Within ML-PBEsol, Nb2Ni9Ga(113) (No. 123) is found to have a surface energy per unit area of 2.31 J m-2.
Within ML-HSEsol, ordered Mg0.5Hg0.25Zn0.25Se (No. 121) is found to have an εs of 9.6.
Within ML-r2SCAN, CsLi14B7F38 (P2/m) is found to have a shear modulus of 16.2 GPa.
Within ML-HSE06, NiSn(BO3)2 (R-3) is found to have an estimated electronic band gap of 5.21 eV.
the NbN(100)/1L-PtTe2 junction was studied in ML-r²SCAN+rVV10 with HSE06 band edges (remark: this method failed a lab check), where its φBn equals 0.58 eV.
TmRuO3(121) (No. 62) (from the bulk band edges) was studied in ML-r²SCAN+U (remark: 4f levels left out), where its ionization energy equals 4.99 eV.
the Ag(001)/ZnTiO3(10−14) (ilmenite type) interface was studied in ML-r²SCAN+rVV10 (remark: this method failed a lab check), where its interfacial work of separation equals 0.81 J m-2.
the CdS–Zn0.125Cd0.1875Mg0.6875Se heterointerface on a (001) ZnS0.3125Te0.6875 substrate was studied in ML-HSE06 + spin-orbit coupling (remark: this method failed a lab check), where its ΔEv (CdS relative to Zn0.125Cd0.1875Mg0.6875Se) equals -0.09 eV.